Estimated by a model fitted to DFT

We ran ML-r2SCAN+rVV10 on Al(001)/B-terminated Ta₂B(001) (remark: this method has passed no lab check, and failed one on pairs that react) and found that its interface separation energy is 3.43 J/m^2.
We ran ML-r2SCAN+rVV10 on P6/mmm YSi₂(10-10) with a Pm-3m ThRh₃(110) overlayer and found that its work of separation per unit area is 4.56 J/m^2.
We ran ML-r2SCAN+rVV10 on P63/mmc Pm(0001) on P42/mnm RuO2(110) and found that its work of separation per unit area is 4.78 J/m^2.
We ran ML-r2SCAN+rVV10 on R-3m Sb(0001) with an I4/mcm Ta₂B(211) overlayer and found that its work of separation per unit area is 1.98 J/m^2.
When Mg(0001)/NbN(001) is calculated with ML-r2SCAN+rVV10 (remark: this method has passed no lab check, and failed one on pairs that react), the interface separation energy is 1.44 J/m^2.
When P-3m1 NiTe₂(0001) with a P4/mmm TaRu(101) overlayer is calculated with ML-r2SCAN+rVV10, the work of separation per unit area is 2.3 J/m^2.
When Fm-3m Rb₂Se(111) with a R-3 MgPSe₃(0001) overlayer is calculated with ML-r2SCAN+rVV10, the work of separation per unit area is 0.21 J/m^2.
We ran ML-r2SCAN+rVV10 on Fm-3m ScSb(100) with a P4₂/mnm V₈N(110) overlayer and found that its work of separation per unit area is 2.81 J/m^2.
We ran ML-r2SCAN+rVV10 on Fm-3m Ag(111) with a Pm-3m HfIr₃(100) overlayer and found that its work of separation per unit area is 3.29 J/m^2.
When P-3m1 ZrTe2(0001) on Pm-3m ScRh3(111) is calculated with ML-r2SCAN+rVV10, the work of separation per unit area is 1.53 J/m^2.
We ran ML-r2SCAN+rVV10 on I4/mcm Zr₂Ni(101) with a P6₃/mmc NiSb(10-10) overlayer and found that its work of separation per unit area is 2.63 J/m^2.
We ran ML-r2SCAN+rVV10 on C2/c NdNbO₄(010) with a P6/mmm YSi₂(11-20) overlayer (remark: this method failed a lab check: work of separation) and found that its work of separation per unit area is 0.92 J/m^2.
We ran ML-r2SCAN+rVV10 on P-6m2 NbN(10-10) with a P6₃/mmc AuSn(10-10) overlayer and found that its work of separation per unit area is 1.04 J/m^2.
We ran ML-r2SCAN+rVV10 on R-3m SrCN₂(01-12) with a P6₃/mmc AgCoO₂(10-10) overlayer and found that its work of separation per unit area is 0.9 J/m^2.
When Cmcm La₃TaO₇(001) with a P6/mmm YSi₂(10-10) overlayer is calculated with ML-r2SCAN+rVV10 (remark: this method failed a lab check: work of separation), the work of separation per unit area is 1.06 J/m^2.
We ran ML-r2SCAN+rVV10 on Pm-3m SmRh(100) on Pm-3m TmMg(100) and found that its work of separation per unit area is 3.81 J/m^2.
We ran ML-r2SCAN+rVV10 on Fm-3m KI(110) with an I4/mmm Pt₂Si(100) overlayer (remark: this method failed a lab check: work of separation) and found that its work of separation per unit area is 0.59 J/m^2.
When Im-3m K(100) with a P6₃/mmc Os(10-11) overlayer is calculated with ML-r2SCAN+rVV10, the work of separation per unit area is 1.38 J/m^2.
We ran ML-r2SCAN+rVV10 on F-43m GaP(100) with a P-43m Cu₃TaSe₄(100) overlayer and found that its work of separation per unit area is 1.08 J/m^2.
We ran ML-r2SCAN+rVV10 on F-43m HfPdSn(100) with a Fm-3m Co(100) overlayer (remark: this method failed a lab check: work of separation) and found that its work of separation per unit area is 3.41 J/m^2.
When P4₂/mnm SnO₂(100) with a Pm-3m VIr₃(110) overlayer is calculated with ML-r2SCAN+rVV10 (remark: this method failed a lab check: work of separation), the work of separation per unit area is 2.49 J/m^2.
When Im-3m Ta(110) with a Pmmn Cu₃Al(100) overlayer is calculated with ML-r2SCAN+rVV10, the work of separation per unit area is 4.18 J/m^2.
We ran ML-r2SCAN+rVV10 on Pm-3m MgPd(111) with a R-3m Sb(0001) overlayer and found that its work of separation per unit area is 1.92 J/m^2.
We ran ML-r2SCAN+rVV10 on R-3m NaScO₂(10-14) with a R-3m Ba₂PCl(10-14) overlayer and found that its work of separation per unit area is 0.51 J/m^2.
When Fddd TiSi2(001) on Pm-3m YbPd(110) is calculated with ML-r2SCAN+rVV10, the work of separation per unit area is 2.49 J/m^2.
We ran ML-r2SCAN+rVV10 on Cmcm ScGe₂(010) with a P6₃/mmc Ti₂GaC(0001) overlayer and found that its work of separation per unit area is 4.77 J/m^2.
We ran ML-r2SCAN+rVV10 on P4/nmm InBi(001) on Fm-3m HfN(100) and found that its work of separation per unit area is 1.14 J/m^2.
When Im-3m V(110) on Pnma Ca2SiO4(100) is calculated with ML-r2SCAN+rVV10 (remark: this method failed a lab check: work of separation), the work of separation per unit area is 1.13 J/m^2.
We ran ML-r2SCAN+rVV10 on I4/mmm Ba₄As₂O(001) with a Pnma Co₂Si(100) overlayer (remark: this method failed a lab check: work of separation) and found that its work of separation per unit area is 2.3 J/m^2.
When P-3m1 Ge₂Sb₂Te₅(0001) with a Fddd TiSi₂(010) overlayer is calculated with ML-r2SCAN+rVV10 (remark: this method failed a lab check: work of separation), the work of separation per unit area is 1.12 J/m^2.
We ran ML-r2SCAN+rVV10 on Pm-3m HoHg(100) with a Fm-3m Ir(100) overlayer and found that its work of separation per unit area is 4.85 J/m^2.
When Fd-3m Fe₃O₄(100) with a Pm-3m CoAl(100) overlayer is calculated with ML-r2SCAN+rVV10, the work of separation per unit area is 3.56 J/m^2.